Estimates for ideal, clean interfaces

crystal	method	remark	result
C2/m CuAl(11-2) on Im-3m Ta(100)	ML-estimated r2SCAN+rVV10	-	work of separation (WoS) 3.9 J m⁻²
Pb (001)/MgWO4 (−111)	ML-estimated r2SCAN+rVV10	this method failed a lab check: a work of adhesion's change between two substrates	interfacial cleavage energy 0.4 J m⁻²
YNi2 (111) (Fd-3m) covered by Pb (110) (Fm-3m)	ML-estimated r2SCAN+rVV10	-	work of separation (WoS) 2.3 J m⁻²
BaZnOS (010) (Cmcm) covered by KSnAs (10-10) (P63mc)	ML-estimated r2SCAN+rVV10	-	work of separation (WoS) 0.5 J m⁻²
TaNi3 (100) (Pmmn) covered by VB (111) (Cmcm)	ML-estimated r2SCAN+rVV10	-	work of separation (WoS) 4.7 J m⁻²
Cmcm Fe3Al2Si4(010) on Pm-3m YZn(110)	ML-estimated r2SCAN+rVV10	-	work of separation (WoS) 3.1 J m⁻²
I4/m Ti5Se4(110) on Pnma BeAl2O4(100)	ML-estimated r2SCAN+rVV10	this method failed a lab check: work of separation	work of separation (WoS) 1 J m⁻²
P4/mbm V3B2(100) on P4/mmm TiAlN2(001) [rock salt (100)]	ML-estimated r2SCAN+rVV10	-	work of separation (WoS) 4.3 J m⁻²